Estimates, from a fitted model

# ML-estimated highest Raman-active frequency [wavenumbers]; ML-estimated thermal conductivity [W/mK]; ML-estimated Debye temperature Θ_D [K]; ML-estimated volume per atom [Å^3]; ML-estimated heat of formation [eV/atom]
Br6MnRb2 = 240 0.60 130 31.5 -1.41
P2SbSe6 = 450 1.3 170 26.6 -0.15
LiBr0.67Cl0.33 = 210 1.4 290 19.74 -1.91
N6O2Se = 1900 2.6 220 14.79 0.26
La2Co0.99Ba0.01NiO6Pb0.1 = 640 2.9 380 11.57 -2.57
O4SeY = 850 4.9 430 13.18 -2.32
O3Rb2Zr = 670 1.6 280 19.69 -2.76
CdO5SrTb2 = 630 1.7 370 14.48 -3.14